Mo5SiPt2 (No. 115) by ML-r2SCAN meta-GGA → G 124 GPa
Ta3C2O(20-1) surface (No. 12) by ML-r2SCAN meta-GGA → work function Φ 3.90 eV
YIr2–SiGe (110) interface by ML-r2SCAN with HSE06 band edges (remark: this method failed a lab check) → Schottky barrier Φn 0.65 eV
MAX-phase Zr2InN (0001)/tetragonal BaTiO3 (110) by ML-r2SCAN+rVV10 (remark: this method failed a lab check) → work per unit area to separate the interface into two free surfaces 2.52 J/m²